{"compound": "Sr2Ir2NbSi", "space_group": "P4mm", "method": "ML-r²SCAN", "plasma frequency [eV]": 2.76}
{"compound": "Y2Au4AlSi3", "space_group": "No. 115", "method": "ML-r²SCAN", "plasma frequency [eV]": 4.64}
{"compound": "TbCu5Sb", "space_group": "No. 123", "method": "ML-r²SCAN", "plasma frequency [eV]": 4.67}
{"compound": "DyNi12B6", "space_group": "No. 166", "method": "ML-r²SCAN", "plasma frequency [eV]": 3.18}